# Properties predicted by machine learning for real and hypothetical materials

compound  space group  case  theory  remark  result
AlMgNdGeTe$_{2}$(0001) surface  R$\bar{3}$m  -  ML-DFT (r2SCAN)  4f levels left out  ionization potential 5.69 eV
copper sulfide (Cu$_{3}$S$_{2}$)  P1  neutral Cu vacancy (VCu), Cu-rich  ML-DFT (r2SCAN)  -  E$_{f}$ 0.37 eV
amorphous Ta40Ca39Si21 oxide  -  -  ML-r²SCAN with HSE06's shift  a learned potential made the glass; this method failed a lab check  predicted Tauc-plot optical bandgap 5.19 eV
Zn  R-3m  dilute Al solute  ML-r²SCAN+rVV10  -  enthalpy of solution from the pure element 0.18 eV
monolayer SnSe on IrO2(110)  -  -  ML-r²SCAN+rVV10 with HSE06 band edges  this method failed a lab check  n-type SBH 0.90 eV
tantalum antimonide (Ta$_{11}$Sb$_{8}$)  Pnma  (100) facet  ML-RPBE  -  S adsorption energy (RPBE) -2.37 eV
Al$_{3}$Na$_{3}$SbAsTe$_{2}$Br$_{2}$  Pmm2  -  ML-r²SCAN+rVV10  -  predicted band gap 1.43 eV
Nb3Rh on Si(001), with segregated Sc  -  -  ML-r²SCAN with HSE06 band edges  this method failed a lab check  n-type SBH 0.36 eV